Surrogate-model predictions

* germanium, nearest-neighbor pair of an O_i interstitial and a Be_i interstitial: surrogate HSE06 (remark: shallow levels aren't counted) thermodynamic charge transition level (+2/0) from the valence band 0.34 eV
* La2O3 (P-3m1), migration of interstitial Cl, hexagonal, charge +1: ML-HSE06 rate-limiting migration barrier 1.23 eV
* Si2N2O, +1 state of Cd on interstitial sites, orthorhombic: surrogate r2SCAN energy barrier for diffusion (excluding formation) 0.54 eV
* SiO2 (P3221), interstitial B diffusion, α-quartz, charge +1: ML-HSE06 activation energy for migration 1.39 eV